Learned estimates of DFT results for materials that may not exist (not calculations)

HfTiO4 (C2/c), interstitial Cl by an ML model of the study of a defect (r2SCAN, against HSE06's band edges, with one trapped carrier's self-interaction removed) (remark: further charges may be stable) => defect formation energy (DFE) with EF at the center of the band gap, under defect-favoring growth conditions 6.04 eV
FrZn₂(HPO₄)(PO₄) (P1̄), Cu substituting for Zn (CuZn), in the growth that favours it most by ML-r2SCAN with HSE06 band edges (remark: further charges may be stable) => defect formation energy at mid-gap 0.59 eV
GeSi₃C₄ (I4̄2m), B substituting for C (BC) by an ML model of the study of a defect (r2SCAN+rVV10, against HSE06's band edges, with one trapped carrier's self-interaction removed) (remark: further charges may be stable) => defect formation energy (DFE) with EF at the center of the band gap, under defect-favoring growth conditions 1.90 eV
BiVO4 (I41/amd), Pb on Bi's site, in the growth that favours it most by ML-r2SCAN with HSE06 band edges (remark: further charges may be stable) => defect formation energy at mid-gap 0.36 eV